{"compound": "K4MnCo2Br10", "space_group": "I-4", "method": "ML-r²SCAN+U+rVV10 shifted to the HSE06 gap", "energy at which direct absorption first reaches 10 per micrometre [eV]": 4.28}
{"compound": "Sr6Ca3In8Au4", "space_group": "Pmmm", "method": "ML-DFT (r2SCAN)", "maximum Drude plasma frequency [eV]": 4.17}